Neural-network predictions for possibly hypothetical materials:

## Al4SbAs3 [P-43m]
ML-HSE06 results
predicted band gap: 1.3 eV

## Ca4As2O [I4/mmm]
ML-GW (G0W0 from r2SCAN) results
predicted band gap: 2.5 eV

## Tl$_3$AsSe$_4$ [Pnma, no. 62]
ML-HSE06 results
predicted band gap: 1.5 eV

## BaTb2PdO5 [P4/mbm]
ML-G0W0 with spin-orbit coupling results
remark: 4f levels left out
predicted band gap: 4.3 eV